Machine-learning estimates, not calculations

We ran surrogate r2SCAN+rVV10 on a film of tetragonal Hf5Te4 (110) on B1 NaI (100) (remark: this method failed a lab check: work of separation) and found that its work of interfacial separation is 0.34 J/m².
When the WSi2 (101)/Au (111) interface is calculated with surrogate r2SCAN+rVV10 (remark: this method has passed no lab check, and failed one on pairs that react), the work of separation (WoS) is 2.42 J/m².
When I41md NbP(001) on Fd-3m LaNi2(110) is calculated with surrogate r2SCAN+rVV10, the work of interfacial separation is 3.33 J/m².
When a film of orthorhombic ZrPtGe (100) on cubic Co2MnGa (110) is calculated with surrogate r2SCAN+rVV10, the work of interfacial separation is 3.76 J/m².
We ran surrogate r2SCAN+rVV10 on a film of antiperovskite Ti3AlC (111) on cubic K2O (111) (remark: this method failed a lab check: work of separation) and found that its work of interfacial separation is 0.68 J/m².
We ran surrogate r2SCAN+rVV10 on P63/mmc Ta2GaC(0001) on P21/m Ir4Si5(100) and found that its work of interfacial separation is 4.09 J/m².
We ran surrogate r2SCAN+rVV10 on a film of B1 MgO (100) on rhombohedral Cs2O (10-14) and found that its work of interfacial separation is 0.6 J/m².
When a film of cubic LaCd (110) on tetragonal WSi2 (110) is calculated with surrogate r2SCAN+rVV10, the work of interfacial separation is 2.64 J/m².